Surrogate-model predictions

## m-HfO2, 1NN complex of the F_O substitutional defect with a single Nb atom replacing Hf
ML-estimated HSE06 results
remark: shallow levels aren't counted
transition level above valence band (+1/0): 4.12 eV

## 4H-SiC, titanium in place of one silicon atom beside tellurium replacing a carbon atom
ML-HSE06 results
remark: shallow levels aren't counted
location of ε(+2/+1) above the valence band edge: 1.91 eV